At the ML-r²SCAN level, the (111) surface of Ba2NdCu2NbO8 (I4/mcm) (from the bulk band edges) (remark: 4f levels left out) shows an IP of 4.59 eV.

According to ML-r²SCAN, Hf<sub>3</sub>Sc<sub>2</sub>Ti<sub>6</sub>O<sub>6</sub> (Amm2) has a modulus of elasticity in shear of 105 GPa.

According to ML-HSE, Ba<sub>7</sub>CdTi<sub>6</sub>Sn<sub>2</sub>O<sub>24</sub> (P2) has a predicted band-gap energy of 3.94 eV.

According to ML-r²SCAN, MgNb<sub>2</sub>Ta<sub>3</sub>C<sub>6</sub> (P-42m) has a predicted band-gap energy of 0.00 eV.

According to ML-HSE, a lithium substitutional on zinc in AgZnPS<sub>4</sub> (Pna2<sub>1</sub>) (remark: further charges may be stable) has a charge-state transition level (0/−) referenced to the VBM of 0.29 eV.

According to ML-HSE, the TmAl<sub>3</sub>(BO<sub>3</sub>)<sub>4</sub>(10-11) surface (R32) (from the bulk band edges) (remark: 4f levels left out) has an IP of 8.85 eV.

At the ML-r2SCAN+rVV10 level, ScGeS3 (R-3) shows a r2SCAN-BTE orientationally averaged lattice thermal conductivity at room temperature in the isotopically pure limit of 8.9 W/(m·K).

At the ML-r2SCAN with HSE06's shift level, In<sub>11</sub>Ge<sub>45</sub>Se<sub>44</sub> glass (at.%) (remark: a learned potential made the glass; this method failed a lab check) shows a predicted Tauc-plot optical bandgap of 0.54 eV.

At the ML-r2SCAN+rVV10 level, rhombohedral RbIO<sub>3</sub>(11-20)/cubic Si(110), coincidence cell 3 (remark: this method failed a lab check) shows an ideal work of separation of 1.81 J m⁻².

At the ML-r²SCAN level, Y6Mg3Ag2Rh (P2/m) shows a modulus of elasticity in shear of 24.3 GPa.

At the ML-RPBE level, the K<sub>4</sub>TcAs<sub>4</sub>(110) surface (I4/m) shows a ΔE_OH* (RPBE) of -0.40 eV.

At the ML-r²SCAN level, Zr2ScAl2Ga2Pt (I-42m) shows a ΔH<sub>f</sub> of -0.77 eV per atom.